Crystal  Space group  System  Method  Remark  Result
ZnMg2SeS2  Cmc2_1  (110) surface plane, from the bulk band edges  ML-r2SCAN+rVV10  -  ionization potential 6.6 eV
Cd in the Al matrix (T = 450 K)  -  -  ML-r2SCAN meta-GGA  -  free energy of solute segregation to grain boundaries -0.4 eV
a-Si0.57Ta0.31La0.12O2.095  -  -  ML-r2SCAN meta-GGA  a learned potential made the glass  formation energy E_f -3.0 eV atom⁻¹
LiSrAl3N4 (strontium lithium aluminum nitride)  P-1  (114) surface plane  ML-DFT (PBEsol)  -  surface energy σ 1.4 J/m2
W  Pm-3n  dilute V solute  ML-r2SCAN meta-GGA  -  solution energy relative to the elemental solute -0.2 eV
a-As0.2Te0.35Se0.45  -  -  an ML model of a learned potential  -  density ρ 4.8 g cm⁻³
AuAg2Rb5Br12  R3m  -  ML-r2SCAN+rVV10  -  estimated bandgap energy 0.0 eV
Ir(110) contact to monolayer antimonene  -  -  ML-r2SCAN+rVV10 with HSE06 band edges  this method failed a lab check  n-type SBH 1.0 eV
R-3 CaSnF6(11-20)/I-42d CaGeN2(110)  -  -  ML-r2SCAN+rVV10  this method failed a lab check  work of interfacial separation 1.3 J/m2
BeAu  P2_13  -  ML-r2SCAN meta-GGA  -  formation energy -0.1 eV atom⁻¹
amorphous HfO2–crystalline Ti3TaN4 interface, with 7 O/nm² at the interface  -  -  ML-r2SCAN meta-GGA  a learned potential made the glass  ideal work of separation with unrelaxed surfaces 4.7 J/m2
Zn4Mg3Y  P4/mmm  -  ML-r2SCAN meta-GGA  without LO-TO splitting  top zone-centre optical mode 255 1/cm
La2SiO5 (lanthanum monosilicate)  C2/c  Hf atom occupying a La lattice site (Hf_La)  ML-r2SCAN with HSE06 band edges  further charges may be stable  (0/−) acceptor level above the valence band 6.0 eV
Mg on top of 6H-SiC(000-1)  -  -  ML-r2SCAN meta-GGA  -  interfacial energy 1.1 J/m2
amorphous Al36H19C29Ni16 at 2.041 g/cm³  -  -  ML-r2SCAN+rVV10  a learned potential made the glass  ΔEf 0.0 eV atom⁻¹
Ge3Ag3S8  Immm  (100) surface  ML-DFT (PBEsol)  -  surface energy σ 0.2 J/m2